Surrogate-model predictions

Formula  Functional  Interfacial work of separation [J m-2]
Nb(110) on Ti5Te4(110)  surrogate r2SCAN+rVV10  2.11
Ir(110) on TbMg(100)  surrogate r2SCAN+rVV10  5.02
TiSi2(021) [Cmcm] on LaRu2(110)  surrogate r2SCAN+rVV10  4.13
CoGe(001) on La2BiO2(101)  surrogate r2SCAN+rVV10  2.1
RhSi(111) on SrPd2(111)  surrogate r2SCAN+rVV10  2.78
cubic CdS(110) on TlInSe2(211)  surrogate r2SCAN+rVV10  0.46
Mo2N(100) on ZrTe3(001)  surrogate r2SCAN+rVV10  1.41
SmRh(110) on Nb3B2(100)  surrogate r2SCAN+rVV10  3.54
NbRu(101) on TiB(001)  surrogate r2SCAN+rVV10  4.65
MgSiAs2(100) on MnPS3(001)  surrogate r2SCAN+rVV10  0.38
cubic ZrO2(111) on B6P(0001)  surrogate r2SCAN+rVV10  2.37
Ti2GaN(0001) on Cr2AlC(0001)  surrogate r2SCAN+rVV10  5.75